At the ML-r2SCAN+rVV10 level, amorphous Zn79Te21 oxide (remark: a learned potential made the glass) shows an elastic modulus (E) of 73 GPa.

According to ML-r²SCAN, FeNi2B7O14 in Pnma (remark: without LO-TO splitting) has an ω<sub>max</sub>(Γ) of 1305 1/cm.

According to ML-r²SCAN, the (310) tetragonal TiHfO<sub>4</sub> surface in I4<sub>1</sub>/a has an ionization potential of 7.4 eV.

At the ML-r2SCAN+rVV10, quasi-harmonic to first order level, Ba3In2O6 in I4/mmm shows an average linear CTE at 300 K (r2SCAN) of 12 ppm/°C.

At the ML-r2SCAN+rVV10 level, monoclinic C<sub>5</sub>H<sub>14</sub>N<sub>2</sub>O<sub>7</sub>S<sub>2</sub>As in P2<sub>1</sub> shows an electron effective mass of 8 m0.

According to ML-r²SCAN, monoclinic Mo<sub>2</sub>Pd<sub>7</sub> in C2/m has a shear modulus of 81 GPa.

According to ML-r2SCAN+rVV10 with HSE06 band edges, Bi(0001) on ZrO2(001) (tetragonal zirconia structure) has an electron injection barrier of 1.3 eV.

At the ML-r²SCAN level, hexagonal PdTi<sub>6</sub>Sb<sub>2</sub> in P-62m shows a Drude plasma frequency of 2.3 eV.

According to ML-HSE, orthorhombic Cr<sub>2</sub>Ni<sub>11</sub>O<sub>14</sub> in Pmma has an estimated band gap of 4.1 eV.

At the ML model of a dielectric-dependent hybrid + spin-orbit coupling level, the β-AlGaO<sub>3</sub>/β-Al<sub>0.5</sub>In<sub>0.25</sub>Ga<sub>1.25</sub>O<sub>3</sub> heterojunction, strained to β-Al<sub>0.25</sub>In<sub>0.25</sub>Ga<sub>1.5</sub>O<sub>3</sub> (−201) (remark: this method failed a lab check) shows a conduction band offset (second layer relative to the first layer) of -0.5 eV.

According to ML-r²SCAN, the (11-22) hexagonal Sn<sub>3</sub>W<sub>3</sub>Ir<sub>2</sub> surface in P6<sub>3</sub>/mcm has a workfunction of 4.5 eV.

According to ML-r²SCAN, the (101) orthorhombic BiMgK surface in Pnma (from the bulk band edges) has an ionization potential of 2.7 eV.